Y6Zn2NF (Fm-3m)
functional: ML-r²SCAN+rVV10
wavelength (dip in reflectance): 572 nm

La$_{14}$H$_{10}$C$_{13}$S$_{21}$O$_{3}$ (P$\bar{1}$, triclinic)
functional: ML-r2SCAN
hole polaron binding: 118 meV